At the ML-r2SCAN+rVV10 with HSE06 band edges level, the Fe (110)/Sr2TiO4 (001) interface shows an n-type Schottky barrier of 0.04 eV.
According to ML-r2SCAN+rVV10 with HSE06 band edges, the Rh (001)/MgAl2O4 (001) interface has an n-type Schottky barrier of 3.58 eV.
At the ML-r2SCAN+rVV10 with HSE06 band edges level, the Zn (0001)/YF3 (001) interface shows an n-type Schottky barrier of 4.16 eV.
According to ML-r2SCAN+rVV10 with HSE06 band edges, Ag(001) on MgF2(101) (rutile structure) has an n-type Schottky barrier of 2.90 eV.
At the ML-r2SCAN+rVV10 with HSE06 band edges level, the NiAl (110)/MoO3 (100) interface shows an n-type Schottky barrier of 0.31 eV.
According to ML-r2SCAN+rVV10 with HSE06 band edges, TiN(001) on SrO(001) (rock salt structure) has an n-type Schottky barrier of 1.39 eV.
At the ML-r2SCAN+rVV10 with HSE06 band edges level, the Mo (110)/B2O3 (01−11) interface shows an n-type Schottky barrier of 3.25 eV.
At the ML-r2SCAN+rVV10 with HSE06 band edges level, the Pb (001)/BeO (11−20) interface shows an n-type Schottky barrier of 4.71 eV.
According to ML-r2SCAN+rVV10 with HSE06 band edges, Ir(111) on BaO-ended BaSnO3(001) (cubic perovskite structure) has an n-type Schottky barrier of 0.33 eV.
According to ML-r2SCAN+rVV10 with HSE06 band edges, the Zr (0001)/rutile-type TiO2 (110) interface has an n-type Schottky barrier of 0.30 eV.
At the ML-r2SCAN+rVV10 with HSE06 band edges level, Cd(0001) on BaF2(110) (fluorite structure) shows an n-type Schottky barrier of 3.46 eV.
According to ML-r2SCAN+rVV10 with HSE06 band edges, the TiN (001)/InTaO4 (010) interface has an n-type Schottky barrier of 1.12 eV.
At the ML-r2SCAN+rVV10 with HSE06 band edges level, Ag(001) on SiO2(111) (α-cristobalite structure) shows an n-type Schottky barrier of 4.58 eV.
At the ML-r2SCAN+rVV10 with HSE06 band edges level, the Ga (010)/Sr-terminated SrHfO3 (101) interface shows an n-type Schottky barrier of 2.05 eV.
At the ML-r2SCAN+rVV10 with HSE06 band edges level, the CuAu (101)/La2O3 (0001) interface shows an n-type Schottky barrier of 2.65 eV.
At the ML-r2SCAN+rVV10 with HSE06 band edges level, Co(0001) on HfO2(111) (baddeleyite structure) shows an n-type Schottky barrier of 1.90 eV.
At the ML-r2SCAN+rVV10 with HSE06 band edges level, the Pb (111)/rutile-type GeO2 (101) interface shows an n-type Schottky barrier of 0.51 eV.
At the ML-r2SCAN+rVV10 with HSE06 band edges level, the La (111)/corundum-type Al2O3 (11−20) interface shows an n-type Schottky barrier of 2.58 eV.
At the ML-r2SCAN+rVV10 with HSE06 band edges level, Tl(0001) on CaO(110) (rock salt structure) shows an n-type Schottky barrier of 2.03 eV.
At the ML-r2SCAN+rVV10 with HSE06 band edges level, Sn(100) on BN(110) (zinc blende structure) shows an n-type Schottky barrier of 2.29 eV.
According to ML-r2SCAN+rVV10 with HSE06 band edges, the Rh (001)/baddeleyite-type ZrO2 (001) interface has an n-type Schottky barrier of 1.76 eV.
According to ML-r2SCAN+rVV10 with HSE06 band edges, the Al (111)/MgTiO3 (10−14) interface has an n-type Schottky barrier of 0.75 eV.
At the ML-r2SCAN+rVV10 with HSE06 band edges level, Pb(111) on NaTaO3(010) (orthorhombic perovskite structure) shows an n-type Schottky barrier of 0.54 eV.
At the ML-r2SCAN+rVV10 with HSE06 band edges level, Ir(111) on Hf-ended SrHfO3(101) (orthorhombic perovskite structure) shows an n-type Schottky barrier of 3.20 eV.
At the ML-r2SCAN+rVV10 with HSE06 band edges level, Os(0001) on BeO(11−20) (wurtzite structure) shows an n-type Schottky barrier of 5.44 eV.
According to ML-r2SCAN+rVV10 with HSE06 band edges, Cr(110) on YAlO3(100) (orthorhombic perovskite structure) has an n-type Schottky barrier of 2.74 eV.
At the ML-r2SCAN+rVV10 with HSE06 band edges level, the CuZn (110)/LiF (110) interface shows an n-type Schottky barrier of 5.93 eV.
According to ML-r2SCAN+rVV10 with HSE06 band edges, Os(0001) on ZnF2(110) (rutile structure) has an n-type Schottky barrier of 1.96 eV.
According to ML-r2SCAN+rVV10 with HSE06 band edges, the Ga (010)/α-silicon nitride-type Si3N4 (0001) interface has an n-type Schottky barrier of 3.80 eV.
According to ML-r2SCAN+rVV10 with HSE06 band edges, the Mo (110)/LiF (001) interface has an n-type Schottky barrier of 5.89 eV.
At the ML-r2SCAN+rVV10 with HSE06 band edges level, Ni(111) on SnO2(110) (rutile structure) shows an n-type Schottky barrier of -0.07 eV.
At the ML-r2SCAN+rVV10 with HSE06 band edges level, the Zr (0001)/Ca-terminated CaZrO3 (010) interface shows an n-type Schottky barrier of 0.90 eV.